According to ML-r2SCAN+rVV10 with HSE06 band edges, AgInSe2(110) contacted by V3Sb(110), lattice match 2 (remark: this method failed a lab check) has an electron barrier of -0.2 eV.